tungsten phosphide in P-6m2, hexagonal / ML-r2SCAN meta-GGA / electrical resistivity at 300 K: 11.5 μΩ-cm
Zr2TaCo3 in P63/mmc / ML-r2SCAN meta-GGA / electrical resistivity at 300 K: 50 μΩ-cm
Mo2N in Pmmn / ML-r2SCAN meta-GGA / electrical resistivity at 300 K: 24.6 μΩ-cm
Zr4Sc6Ta5Ge4B6 in P1, triclinic / ML-DFT (PBEsol) / electrical resistivity at 300 K: 76 μΩ-cm